These calculated values have been blurred a little, so none is exact

crystal	symmetry	system	theory	remark	result
β-gallium sesquioxide	C2/m	oxygen-site chlorine complexed with gallium-site zirconium	approximate HSE	-	binding energy E_b for Fermi level at the host's own trapped hole's level (energy cost of separating the pair) -0.95 eV
C-type yttrium sesquioxide	-	oxygen-site nitrogen complexed with an interstitial hydrogen atom	approximate HSE	-	binding energy E_b for neutral pair from neutral constituents (energy cost of separating the pair) 4.7 eV
2H-moly disulfide	P63/mmc	molybdenum-site rhenium complexed with a sulfur monovacancy	approximate HSE	the donor level of Re_Mo is probably too deep	binding energy E_b for (Re_Mo–V_S)^{+} formed from Re_Mo^{+} + V_S^{0} (energy cost of separating the pair) 0.13 eV
monoclinic HfO2	P21/c	In on Hf's site next to Si on Hf's site	approximate HSE	the host may rearrange around In_Hf–Si_Hf(+2); the host may rearrange around In_Hf(+1)	binding energy E_b for Fermi level at the host's own trapped hole's level (energy cost of separating the pair) 0.9 eV
wurtzite aluminium nitride	P63mc	aluminum-site scandium complexed with aluminum-site scandium	approximate HSE	-	binding energy E_b for Fermi energy at the valence band edge (energy cost of separating the pair) -0.2 eV
4H-carborundum	P63mc	carbon-site boron complexed with silicon-site vanadium	approximate HSE	-	binding energy E_b for (B_C–vanadium_Si)^{0} formed from B_C^{-} + vanadium_Si^{+} (energy cost of separating the pair) 0.61 eV
α-aluminum(III) oxide	R-3c	aluminum-site yttrium complexed with aluminum-site zirconium	approximate HSE	some electrons of Y_Al–Zr_Al(-3) may be the host's own	binding energy E_b for (Y_Al–Zr_Al)^{3-} formed from Y_Al^{0} + Zr_Al^{-} + 2 e⁻ (energy cost of separating the pair) 1.09 eV
MgO	Fm-3m	Sc on Mg's site next to a vacancy of Mg	approximate HSE	-	binding energy E_b for (Sc_Mg–V_Mg)^{0} formed from Sc_Mg^{+} + V_Mg^{-} (energy cost of separating the pair) 0.31 eV
2H-tungsten(IV) selenide	-	selenium monovacancy complexed with a tungsten monovacancy	approximate HSE	-	binding energy E_b for (V_Se–V_W)^{0} formed from V_Se^{0} + V_W^{0} (energy cost of separating the pair) 1.9 eV
c-elemental silicon	-	carbon on a lattice site complexed with phosphorus on a lattice site	approximate HSE	-	binding energy E_b for (C_Si–P_Si)^{0} formed from C_Si^{0} + P_Si^{+} + e⁻ (energy cost of separating the pair) 0.08 eV
InGaZnO4 (indium gallium zinc oxide)	P2/m	indium-site tin complexed with an interstitial hydrogen atom, an ordered alloy	approximate HSE	-	binding energy E_b for neutral pair from neutral constituents (energy cost of separating the pair) -0.62 eV
wurtzite GaN	P63mc	S on N's site next to interstitial H	approximate HSE	-	binding energy E_b for neutral pair from neutral constituents (energy cost of separating the pair) 2.04 eV